formula; space group; method; conduction-band effective mass [m_e]
Tl2Sc4Mg3S12; Fd-3m, #227; ML-HSE06 with spin-orbit coupling where it matters, over all directions; 0.31